Surrogate-model predictions (not first-principles results):

| formula | space group | system | theory | remark | (0/-1) acceptor level above the valence band [eV] |
|---|---|---|---|---|---|
| ordered GaSb0.125As0.875 | F-43m | Cr at the As position (Cr_As) | ML-r²SCAN with HSE06 band edges | further charges may be stable | 0.5 |
| CoAlO3 | C2/m | O vacancy (V_O) | ML-HSE06 | further charges may be stable | 3.1 |
| SrMgF4 | Cmc21 | Sb on F's site | ML-r²SCAN with HSE06 band edges | further charges may be stable | 5.7 |
| CdAlAsSe | R3m | Be at the Al position (Be_Al) | ML-r²SCAN+rVV10 with HSE06 band edges | further charges may be stable | 0.1 |
| BiScS3 | R3m | N at the S position (N_S) | ML-HSE06 | further charges may be stable | 0.1 |
| BeIn2Se2S2 | P1 | Be vacancy | ML-DD-RSH-CAM | further charges may be stable | 1.2 |
| grossite (calcium dialuminate) | - | Mo at the Al position (Mo_Al) | ML-HSE06 | further charges may be stable | 5.3 |
| Hf3SiO8 | I-42m | Fe on Hf's site | ML-r²SCAN with HSE06 band edges | further charges may be stable | 1.3 |